Neural-network predictions for known or invented materials.

Q: What does ML-r2SCAN+rVV10 give for Cs$_{4}$Sr$_{3}$Sn$_{4}$Se$_{13}$ [C2/c]?
A: The effective mass of electrons is 0.47 mₑ.

Task: estimate the ML-DFT-r2SCAN result for the KSrScMoO$_{6}$ (100) surface [F$\bar{4}$3m].
Answer: VBM depth below vacuum 4.61 eV

Task: estimate the ML-DFT-r2SCAN result for the Na$_{4}$ZrPd$_{2}$PbSe$_{8}$ (100) surface [I4/mcm].
Answer: VBM depth below vacuum 5.06 eV

Q: What does ML-DFT-r2SCAN give for BaPdGa$_{6}$ [P4/mmm]?
A: The estimated VBM–CBM gap is 0.00 eV.